Q: What does ML-r2SCAN+rVV10 give for a film of CuPN$_{2}$(110) on TiC(100) (remark: this method failed a lab check)?
A: The work of separation per unit area is 1.99 J m⁻².

Q: What does ML-r2SCAN+rVV10 give for P-6m2 MoC(11-20) on Cmcm TlI(001) (remark: this method failed a lab check)?
A: The work of separation per unit area is 1.22 J m⁻².

Q: What does ML-r2SCAN+rVV10 give for a film of KNdS$_{2}$(10-14) on Ba$_{2}$ZnAs$_{2}$(010) (remark: this method failed a lab check)?
A: The work of separation per unit area is 0.66 J m⁻².

Q: What does ML-r2SCAN+rVV10 give for a film of MgPd(111) on Sr$_{3}$GaN$_{3}$(0001) (remark: this method failed a lab check)?
A: The work of separation per unit area is 1.64 J m⁻².

Task: estimate the ML-r2SCAN+rVV10 result for a film of NdS(100) on HfMo$_{2}$(100) (remark: this method failed a lab check).
Answer: work of separation per unit area 2.21 J m⁻²

Q: What does ML-r2SCAN+rVV10 give for a film of Ga$_{2}$AsP(112) [zincblende (110)] on AuZn(111) (remark: this method failed a lab check)?
A: The work of separation per unit area is 1.38 J m⁻².

Task: estimate the ML-r2SCAN+rVV10 result for a film of BaAg$_{2}$(011) on GaP(110) (remark: this method failed a lab check).
Answer: work of separation per unit area 1.08 J m⁻²

Q: What does ML-r2SCAN+rVV10 give for a film of SrCaSi(001) on Ru(0001), coincidence cell 4 (remark: this method failed a lab check)?
A: The work of separation per unit area is 2.48 J m⁻².